# Output of a DFT surrogate for known or invented materials (not simulated directly)

[ML-r²SCAN+rVV10] Lu2TeS2 (R-3m), (01-12) facet, from the bulk band edges: ionization potential = 5.8 eV
[ML-DFT (r2SCAN)] Sr5Sn2N6 (C2/c), (11-1) surface, from the bulk band edges: ionization potential = 2.9 eV
[ML-hybrid DFT (HSE06)] Zn4CdS5 (I-4m2), (100) surface, from the bulk band edges: ionization potential = 6.7 eV
[ML-r²SCAN+U] SnV2O4 (Fd-3m), (100) facet, from the bulk band edges: ionization potential = 4.0 eV
[ML-hybrid DFT (HSE06)] HfO2 (C2221), (011) surface, from the bulk band edges: ionization potential = 8.2 eV
[ML-hybrid DFT (HSE06)] Ba3PdSn2O9 (P-3m1), (0001) facet, from the bulk band edges: ionization potential = 5.7 eV
[ML-hybrid DFT (HSE06)] LaNb3O9 (Pnma), (111) facet, from the bulk band edges: ionization potential = 7.5 eV
[ML-r²SCAN+U] Sc3Fe2GeSbO12 (P42nm), (110) facet, from the bulk band edges: ionization potential = 7.4 eV